Machine-learning estimates, not calculations

- hexagonal LaCu2(0001) on a rhombohedral RbSmS2(10-11) substrate: ML-predicted r2SCAN+rVV10 (remark: this method failed a lab check: work of separation) work of separation 1.3 J/m²
- P6/mmm ScB2(10-11) on Ibam V6Si5(010): ML-predicted r2SCAN+rVV10 work of separation 3.7 J/m²
- CuZn(110)/Sn-ended SrSnO3(010) interface: ML-predicted r2SCAN+rVV10 (remark: this method failed a lab check: a work of adhesion's change between two substrates) work of separation 1.6 J/m²
- Rh(001)/V-ended V3Si(001) interface: ML-predicted r2SCAN+rVV10 (remark: this method has passed no lab check, and failed one on pairs that react) work of separation 5.8 J/m²
- bcc Nb(100) on an orthorhombic VB(010) substrate: ML-predicted r2SCAN+rVV10 work of separation 5 J/m²
- cubic ZrN(100) on a trigonal SrMg2As2(0001) substrate: ML-predicted r2SCAN+rVV10 (remark: this method failed a lab check: work of separation) work of separation 1 J/m²
- P4/mmm NbIr(110) on Amm2 BaTiO3(100): ML-predicted r2SCAN+rVV10 (remark: this method failed a lab check: work of separation) work of separation 3.3 J/m²
- hexagonal Co(10-10) on a cubic ScSe(100) substrate: ML-predicted r2SCAN+rVV10 work of separation 2.6 J/m²
- tetragonal Sr4As2O(001) on a SiO2(001) [P41212] substrate: ML-predicted r2SCAN+rVV10 work of separation 2.9 J/m²
- tetragonal Rb2CaH4(001) on a cubic CdSe(100) substrate: ML-predicted r2SCAN+rVV10 work of separation 0.6 J/m²
- kagome CoSn(0001) on an α2-Ti3Al(0001) substrate: ML-predicted r2SCAN+rVV10 work of separation 4.6 J/m²
- body-centered tetragonal In(110) on a tetragonal TaP(001) substrate: ML-predicted r2SCAN+rVV10 work of separation 3.3 J/m²